A machine-learned model estimated all of the following values to approximate the stated functional; they are not calculations or measurements. Some random noise has been added.

The ML-HSE06 hybrid DFT data give the binding energy (positive if they attract) (between neutral defects) for a nearest-neighbor P_Se–Ru_i pair in zinc(II) selenide as about 2.6 eV.
Going by ML-HSE06 hybrid DFT, the binding energy (positive if they attract) (between neutral defects) for the V_O-Cuᵢ associate in fluorite CeO₂ should be about 1.4 eV.
If ML-HSE06 hybrid DFT is used for Se on S's site next to interstitial B in zinc-blende ZnS (F-43m), the resulting pairing energy for neutral pair from neutral constituents (isolated defects minus complex) is 0.90 eV.
According to ML-HSE06 hybrid DFT, the pair binding energy (positive means attraction) for neutral pair from neutral constituents for the H-Sb pair (H_O–Sb_Si) in alpha-quartz silica equals about 4.8 eV.
Note on Si on Sr's site next to interstitial H in tetragonal SrTiO3 (I4/mcm): complex binding energy (neutral pair from neutral constituents, isolated defects minus complex) with ML-HSE06 hybrid DFT is 2.9 eV.
ML-HSE06 hybrid DFT pairing energy (neutral defects, positive means attraction) for the N_As-Naᵢ complex in cubic boron arsenide (No. 216): about 1.70 eV.
For a system consisting of Co on Hf's site next to Pt on Hf's site in HfSiO4 (I41/amd), the ML-HSE06 hybrid DFT association energy for neutral pair from neutral constituents (positive means attraction) is 1.4 eV.
With ML-HSE06 hybrid DFT, the binding energy (positive if they attract) (between neutral defects) for the (Ti_i + Mn_i) complex in h-BN is about 1.64 eV.
The predicted complex binding energy (neutral pair from neutral constituents, > 0 is attractive) for an oxygen vacancy paired with phosphorus substituting for zirconium in monoclinic ZrO2 (P21/c), using ML-HSE06 hybrid DFT, is 0.7 eV.
